# Predictions of a model fitted to DFT (not simulated directly)

With ML-r2SCAN+rVV10, we obtain for TiN (001)/MoO₃ (100) (molybdite structure) (remark: this method failed a lab check) a work of separation of 1.51 J/m².

Calculations on CoNiSi₂ [P2₁] with ML-r²SCAN yield an estimated energy band gap of 0.00 eV.

With ML-r2SCAN+rVV10, we obtain for P6₃mc CdS (112̄0) with a Pnma Ir₂Si (010) overlayer (remark: this method failed a lab check) a work of separation of 1.53 J/m².

With ML-r2SCAN+rVV10 with HSE06 band edges, we obtain for a N dopant on a Te site (N_Te) in Zn₂BeIn₄Te₉ [C2] (growth conditions most conducive to defect formation) (remark: further charges may be stable) a defect formation energy at mid-gap of 2.99 eV.